an ML model of a learned potential predicts that amorphous As oxynitride with 27% N has a ρ_mass of 4.0 g cm⁻³.
an ML model of a learned potential gives amorphous Si72Y15Ti8Ta5 oxynitride with 37% N a ρ_mass of 3.5 g cm⁻³.
an ML model of a learned potential predicts that amorphous Sb48Te52 has a ρ_mass of 6.1 g cm⁻³.
an ML model of a learned potential predicts that amorphous Ge50Sr34Sc16 oxynitride with 24% N has a ρ_mass of 4.1 g cm⁻³.
an ML model of a learned potential gives non-crystalline As39Si7S54 a ρ_mass of 2.8 g cm⁻³.
an ML model of a learned potential predicts that non-crystalline 28Al2O3-48.5SiO2-23.5Ta2O5 (mol%) has a ρ_mass of 4.1 g cm⁻³.
an ML model of a learned potential gives amorphous Si74Sc13Al7Mg6 oxynitride with 23% N a ρ_mass of 2.7 g cm⁻³.
an ML model of a learned potential predicts that amorphous As26Ge23S29Se22 has a ρ_mass of 3.7 g cm⁻³.